Machine-learning estimates, not calculations

Q: What does ML-estimated r²SCAN+rVV10 give for hexagonal V2GaC(0001)/tetragonal Cu2ZnGeSe4(101) (remark: this method failed a lab check: work of separation)?
A: The work of separation is 3.42 J/m².